A fitted model's guesses for real and hypothetical materials (not simulated directly):

Compound  Symmetry  Case  Theory  Remark  Result
Ta25Sb2P30Pd3  C2/m  -  ML-r2SCAN meta-GGA  -  interband ε2 (1 eV) 33.8
Ca3Ga4O9  R3  -  ML-r2SCAN shifted to the HSE06 gap  -  refractive index at 589 nm (across c) 1.76
Sr2Pt3Pd4  P-6  -  ML-r2SCAN meta-GGA  -  states at Fermi level 0.66 per eV per atom
vanadium(III) phosphate (VPO4)  C2/m  (11-1) face  ML-r2SCAN+rVV10  -  estimated gap at face 1.24 eV
Pm-3m ZrRu(100) on P-3m1 SnS2(0001)  -  -  ML-r2SCAN+rVV10 with HSE06 band edges  this method failed a lab check  hole barrier 1.72 eV
Sr2Ag2In3Pb  Cm  -  ML-r2SCAN meta-GGA  -  reflectance (633 nm) 59.4 %
Ba2CuGe3  P6/mmm  -  ML-r2SCAN meta-GGA  -  interband ε2 (2 eV) 14.1
Ba2CaFeZr2O9  P4/mmm  -  ML-r2SCAN meta-GGA  -  magnetisation 0.193 T
Th3Zn3SnIr2  Pc  -  ML-r2SCAN meta-GGA  -  states at Fermi level with spin-orbit coupling 0.532 per eV per atom
Co5Sb4  I4/m  -  ML-r2SCAN meta-GGA  probably metallic, and in good metals electrons carry most of the heat  minimum lattice thermal conductivity 0.704 W/(m K)
MgNi3Co  F-43m  -  ML-r2SCAN meta-GGA  -  reflectance (650 nm) 68.3 %
EuTiCr3As6  P-3m1  -  ML-r2SCAN meta-GGA  -  elastic constant (C12) 42 GPa